Estimates from a network trained on simulations for materials that may not exist (not first-principles results)

When the (01-12) surface of Zr2WRe3 (R-3m) is calculated with ML-r²SCAN, the work function is 4.08 eV.